Formula	Space group	Functional	Drude plasma energy ħΩ_p [eV]
Sc3TeSe	No. 214	ML-r²SCAN+rVV10	1.8